Output of a DFT surrogate for materials that may not exist.

When MgCd2BeSe4 in I-4 is calculated with ML-HSE06 hybrid DFT, the predicted minimum direct band gap with spin-orbit coupling is 2.44 eV.